Estimates, from a fitted model

For each compound: ML-estimated mean atomic volume [Å³/atom]; ML-estimated highest phonon frequency [meV]; ML-estimated θ_D [K]; ML-estimated formation energy [eV atom⁻¹]; ML-estimated indentation hardness [GPa]
Cs₇NbSb₄ = 46.3 30.1 100 -0.55 1.0
HgS₀.₉₅Se₀.₀₅ = 24.6 38.8 150 -0.25 0.67
Gd3TaO7 = 13.66 105 410 -3.66 8
NaCuCl₃ = 22.3 41.0 190 -1.29 0.9
KH2C3IN2F2 = 16.16 382 170 -0.64 1.3
CaSb0.97Bi0.03F6 = 17.59 76.2 220 -3.02 2.0
Cmcm CsSm₂Li₃Te₅ = 32.0 35.0 180 -1.41 1.6
Eu2Rh5O4 = 13.52 57.6 320 -1.33 7.2
TbAlRu = 18.98 41.5 270 -0.61 6.1
K₂Lu₂P₂HO₁₀ = 12.89 206 400 -2.96 4.4
Pnma RbGaBr₄ = 35.8 33.7 120 -1.45 0.53
Er2Pt2In = 21.1 24.1 210 -1.10 5.2
LiBI₄S₄O₁₂ = 19.30 183 200 -1.34 2.4
Co0.02Mn0.98F2 = 13.08 59.7 390 -2.95 2.5
Na₃CaBi₃S₄O₇ = 17.93 81.2 250 -1.49 2.2
Na₂WP₂O₉ = 13.01 150 380 -2.42 3.8